Machine-learning estimates, not calculations

| Crystal | Functional | Work of separation [J/m²] |
|---|---|---|
| CaGeN2(110) [I-42d] on HfSe2(0001) [P-3m1] | surrogate r²SCAN+rVV10 | 0.4 |
| MgAg(111) [Pm-3m] on FeSn(10-10) [P6/mmm] | surrogate r²SCAN+rVV10 | 1.9 |